Values estimated by a neural network for real and hypothetical materials (not first-principles results):

Crystal; Method; Static permittivity
double perovskite Sr2InTaO6; ML-PBEsol; 23.9